Estimates for ideal, clean interfaces

{"formula": "Fm-3m Al(100) on P2/c GdTaO4(010)", "xc": "ML-estimated r2SCAN+rVV10", "remark": "this method failed a lab check: work of separation", "work of separation (WoS) [J/m²]": 0.83}
{"formula": "Fe(110) on an YH2(111) substrate", "xc": "ML-estimated r2SCAN+rVV10", "work of separation (WoS) [J/m²]": 2.49}
{"formula": "P6/mmm CoSn(0001) on R-3m Pt3Te4(0001)", "xc": "ML-estimated r2SCAN+rVV10", "work of separation (WoS) [J/m²]": 1.54}
{"formula": "ScB12(111) on an Ag3Sn(100) substrate", "xc": "ML-estimated r2SCAN+rVV10", "work of separation (WoS) [J/m²]": 2.13}
{"formula": "YPd3(111) on a ThSe(100) substrate", "xc": "ML-estimated r2SCAN+rVV10", "work of separation (WoS) [J/m²]": 2.07}
{"formula": "Sr2GeSe4(010) on an Ag2O3(010) substrate", "xc": "ML-estimated r2SCAN+rVV10", "work of separation (WoS) [J/m²]": 1.74}
{"formula": "TaNi3(100) on a Fe2B(101) substrate", "xc": "ML-estimated r2SCAN+rVV10", "work of separation (WoS) [J/m²]": 4.35}
{"formula": "AlTi4N3(0001) on a TiW(110) [bcc (110)] substrate", "xc": "ML-estimated r2SCAN+rVV10", "work of separation (WoS) [J/m²]": 4.79}